ML estimates for real and hypothetical materials:

When the (103) surface of calcium zinc silicide (CaZn2Si2) [I4/mmm, tetragonal] is calculated with ML-r2SCAN, the WF is 4.09 eV.